Estimates, from a fitted model

For each compound: ML-estimated lattice parameter c [Å]; ML-estimated melting temperature [K]; ML-estimated elastic modulus [GPa]
tetragonal La₀.₀₃Ce₀.₉₇Ni₀.₈Bi₂.₀₃ (space group P4/nmm) = 10.02 1400 80
hexagonal Hf₆OsSb₂ (space group P6̄2m) = 3.513 2400 180
hexagonal H₃Pd₃Sr (space group P6₃/m) = 4.382 1100 90
YAg3Al7 (space group R-3c) = 12.48 1200 140
hexagonal Nb₂P₀.₂₉As₀.₇₁C (space group P6₃/mmc) = 12.45 2500 330
hexagonal Nd₆CoGe₂S₁₃.₂Se₀.₈ (space group P6₃) = 6.29 1500 76
hexagonal ClInK₆S₄ (space group P6₃mc) = 8.59 1100 28
tetragonal B₂NRh₂Tm (space group I4/mmm) = 8.88 2000 200
tetragonal PbMo₀.₁₄W₀.₈₆O₄ (space group I4₁/a) = 12.65 1300 62
tetragonal La₃Pt (space group P4/mmm) = 7.41 1300 42
tetragonal BaIrSn₃ (space group I4mm) = 10.80 1400 90
trigonal GeK₄Sb₆ (space group P3̄) = 9.28 820 23
hexagonal Cu₄KO₁₂Ta₃ (space group P6₃mc) = 9.49 1700 160
CaCeN2 (space group R-3m) = 14.27 2100 170
tetragonal As₆Rh₇Sr₂ (space group P4̄2₁m) = 5.62 1500 140
trigonal Ba₁.₆Ca₀.₄BO₃I (space group P3̄m1) = 13.36 1600 52